cubic YZn(110)/rhombohedral B6P(01-12)
functional: ML-r2SCAN+rVV10 with HSE06 band edges
remark: this method failed a lab check
φBn: 1.15 eV

crystalline ZrTiN2 gate on amorphous Al2O3
functional: ML-r2SCAN
remark: a learned potential made the glass; this method failed a lab check
EWF: 3.21 eV

melt-quenched amorphous HfO₂-La₂O₃-GeO₂ (molar ratio 67.4:12.4:20.2)
functional: ML-r2SCAN
remark: a learned potential made the glass
low-frequency dielectric constant: 18.0

melt-quenched amorphous SiBCaOxNy (Si:B:Ca = 77:16:7, O:N = 57:43)
functional: ML-r2SCAN+rVV10
remark: a learned potential made the glass
material density: 2.56 g/cm³

F-43m AgI(110) on R-3m KYS2(10-14)
functional: ML-r2SCAN+rVV10 with HSE06 band edges
valence band step from KYS2 to AgI: 0.50 eV

Sb in the Cu matrix (T = 450 K)
functional: ML-r2SCAN
segregation free energy at grain boundaries (ΔF_seg): -0.75 eV

Sc2Sn2O7 (space group P21/m), neutral O vacancy, O-rich
functional: ML-r2SCAN
formation energy: 2.83 eV

GdCo (space group Pbcm), (102) surface
functional: ML-r2SCAN
work function φ: 3.10 eV